Machine-learning estimates for real and hypothetical materials (not first-principles results).

We ran ML-DFT-r2SCAN on Cu<sub>2</sub>PdTe<sub>4</sub> [No. 74] and found that its reflectance (450 nm) is 52.6 %.
When cesium telluride [No. 62] is calculated with ML-r2SCAN+rVV10 shifted to the HSE06 gap, the refractive index at 589 nm (along c) is 2.22.
When Hg<sub>2</sub>Zn<sub>2</sub>TeSe<sub>3</sub> [No. 5] is calculated with ML-r2SCAN+rVV10 and r2SCAN, the largest clamped film e31f is 0.240 C/m².
When Zr<sub>4</sub>HgAlN<sub>2</sub> [No. 187] is calculated with ML-DFT-r2SCAN, the reflectance (550 nm) is 52.1 %.
We ran ML-r2SCAN+rVV10 with HSE06 band edges on nitrogen on the selenium site in CrSe<sub>4</sub> [No. 15] (remark: further charges may be stable) and found that its transition level below conduction band (0/-1) is 0.52 eV.
When Ba<sub>3</sub>AlP<sub>3</sub> [No. 63] is calculated with ML-DFT-HSE06, the electronic polarisability is 36.0 Å³ per formula unit.
We ran ML-r2SCAN shifted to the HSE06 gap on Ag<sub>3</sub>VSe<sub>2</sub>S<sub>2</sub> [No. 35] and found that its birefringence at long wavelengths is 0.032.
When Li<sub>2</sub>Tl<sub>2</sub>S<sub>5</sub> [No. 63] (at 300 K) is calculated with ML-DFT-r2SCAN, the four phonon percent of heat carrying phonons scattering is 18.3.
We ran ML-DFT-r2SCAN on TmMg<sub>7</sub> [No. 63] and found that its sunlight absorbed by an opaque piece is 20.7 %.
We ran ML-DFT-r2SCAN on Ca2SnCrO6 [P-1] and found that its vibrational free energy (100 K) is 63.7 meV/atom.
When InLa3Mg16MnS23 [P63, hexagonal] is calculated with ML-DFT-r2SCAN, the mean phonon frequency is 217 cm-1.
We ran ML-DFT-r2SCAN on Ba<sub>7</sub>Fe<sub>4</sub>C<sub>9</sub> [No. 15] and found that its Debye temperature is 258 K.